Output of a DFT surrogate for real and hypothetical materials

## I4/mmm TiAl3(101) on F-43m AlSb(100), fit 2
ML-r2SCAN+rVV10 with HSE06 band edges results
remark: this method failed a lab check
Φ$_{Bn}$: 1.06 eV

## Ti in P6$_{3}$/mmc, dilute-limit Mg incorporation
ML-r2SCAN results
dissolution energy from the elemental solute: 0.65 eV

## Cr$_{5}$B$_{3}$ (001) on top of copper niobium sulfide (110)
ML-r2SCAN+rVV10 with HSE06 band edges results
remark: this method failed a lab check
Φ$_{Bn}$: 0.91 eV

## orthorhombic barium titanate (100)/aluminum arsenide (110) heterostructure
ML-r2SCAN+rVV10 with HSE06 band edges results
VBM of BaTiO$_{3}$ relative to AlAs: -2.71 eV

## GaPON$_{2}$ in P2$_{1}$, vacant Ga site (VGa), under the most favorable growth conditions for the defect
ML-r2SCAN with HSE06 band edges results
remark: further charges may be stable
formation energy for E$_{F}$ in the middle of the band gap: 5.67 eV

## Mg$_{6}$Ge$_{7}$Se$_{12}$S$_{6}$ in P2$_{1}$/m
ML-r2SCAN+rVV10 results
hole effective mass: 1.17 m0

## Al0.375Ga0.625As0.0625Sb0.9375/Si0.875Ge0.125 on Si0.6875Ge0.3125(001)
ML-HSE06 with spin–orbit coupling results
remark: this method failed a lab check
CBM of Si$_{0.875}$Ge$_{0.125}$ relative to Al$_{0.375}$Ga$_{0.625}$As$_{0.0625}$Sb$_{0.9375}$: -0.21 eV

## amorphous lanthanum zirconate in contact with InGaAs$_{2}$
ML-r2SCAN with hybrid band edges results
remark: a learned potential made the glass; this method failed a lab check
CBM of La$_{2}$Zr$_{2}$O$_{7}$ relative to InGaAs$_{2}$: 2.70 eV

## Bi$_{6}$Sn$_{3}$TeO$_{18}$ in P1, H interstitial defect (H$_{i}$), under the most favorable growth conditions for the defect
ML-r2SCAN with HSE06 band edges results
remark: further charges may be stable
formation energy for E$_{F}$ in the middle of the band gap: 0.18 eV

## MnPtZn$_{2}$ in P6$_{3}$/mcm
ML-r2SCAN results
predicted E$_{g}$: 0.00 eV

## Si$_{1-x}$Ge$_{x}$ (x = 0.1875)/Si$_{1-x}$Sn$_{x}$ (x = 0.03125), strained to Si$_{0.59375}$Ge$_{0.40625}$ (001)
ML-HSE06 with spin–orbit coupling results
remark: this method failed a lab check
CBM of Si$_{0.96875}$Sn$_{0.03125}$ relative to Si$_{0.8125}$Ge$_{0.1875}$: -0.08 eV

## NaLiF$_{2}$ in R$\bar{3}$m
ML-r2SCAN results
effective mass of electrons: 0.62 m0

## Co$_{3}$AlC (310) in Pm$\bar{3}$m
ML-r2SCAN results
surface energy: 2.36 J m-2

## glassy B$_{0.96}$Ge$_{0.04}$O$_{1.52}$
ML-r2SCAN with HSE06's shift results
remark: a learned potential made the glass; this method failed a lab check
predicted optical band gap E$_{g}$ from the Tauc plot: 7.29 eV

## Ca$_{5}$Sr$_{2}$O$_{10}$ in I2$_{1}$2$_{1}$2$_{1}$
ML-PBEsol+U results
static ε$_{r}$: 11.7

## BaIr$_{2}$Ga$_{9}$ in P6/mmm, neutral vacant Ga site (VGa), Ga-rich conditions
ML-r2SCAN results
defect formation enthalpy ΔH$_{f}$: 1.12 eV

## glassy Al$_{0.53}$Zr$_{0.22}$Hf$_{0.17}$Ta$_{0.08}$O$_{1.78}$
ML-r2SCAN+rVV10 results
remark: a learned potential made the glass
modulus of elasticity: 146 GPa

## Nb$_{3}$TeBr$_{7}$ in P3m1, vacant Te site (VTe)
ML-r2SCAN+rVV10 with HSE06 band edges results
remark: further charges may be stable
charge-state transition level (0/+) referenced to the VBM: 0.48 eV

## In$_{8}$BiP$_{9}$ in P1
ML-r2SCAN+rVV10 results
predicted E$_{g}$: 0.36 eV

## La$_{2}$YCu$_{3}$O$_{9}$ in P$\bar{4}$m2
ML-HSE06 results
predicted E$_{g}$: 1.37 eV

## glassy Si$_{0.39}$Sr$_{0.35}$Ta$_{0.26}$O$_{1.78}$
ML-r2SCAN results
remark: a learned potential made the glass
energy of formation (E$_{form}$): -3.11 eV per atom

## Co$_{2}$Cl$_{3}$F$_{3}$ in Cm
ML-r2SCAN+U results
E$_{form}$: -1.39 eV per atom

## copper (111)/dimolybdenum nitride (001) interface
ML-r2SCAN+rVV10 results
remark: this method failed a lab check
interfacial work of separation: 3.02 J m-2

## Ba$_{2}$ZnF$_{6}$ in I4/mmm, Te atom occupying a F lattice site (TeF)
ML-HSE06 results
remark: further charges may be stable
charge-state transition level (-/0) referenced to the VBM: 3.27 eV